Machine-learning estimates, not calculations

At the surrogate HSE06 level, the C_O-C_i complex in β-Ga2O3 shows a pair binding energy at total charge +6 of -1.7 eV.
According to ML-estimated HSE06, the nearest-neighbour configuration of C substituting for In and an empty O lattice site in bixbyite In2O3 has a binding energy (positive if they attract) (between neutral defects) of 1.24 eV.
At the ML-estimated r2SCAN level, Nb on B moving with a neighbouring V_B in charge state -1 in cubic BN shows a diffusion barrier of 3.87 eV.
At the ML-predicted HSE06 level, the 0 state of the Fe_Si-V_Si pair in Si [Fd-3m] (diamond-cubic) shows a migration barrier of 1.36 eV.
According to estimated HSE06, the Ca_Y-In_Y complex in cubic Y2O3 (remark: shallow levels aren't counted) has a ε(+1/0) measured down from the conduction band edge of 5.14 eV.
According to estimated HSE06, Ca on Hf's site next to Sr on Hf's site in polar orthorhombic HfO2 has a binding energy (positive if they attract) (Ca_Hf(-2) + Sr_Hf(0) → Ca_Hf–Sr_Hf(-2)) of 0.65 eV.
At the surrogate HSE06 level, one Ag atom in place of a host Zn atom in the first coordination shell of P on the Zn sublattice in zinc-blende ZnS (remark: shallow levels aren't counted) shows a ε(+1/0) referenced to the valence band edge of 0.29 eV.
According to ML-predicted HSE06, interstitial Cu beside an Al interstitial in sapphire (Al2O3) (remark: shallow levels aren't counted) has a +2/0 level relative to the VBM of 6.75 eV.